1. RbTlPaBr₆ (#163): ML-r2SCAN+rVV10 mean electron effective mass 31 m_e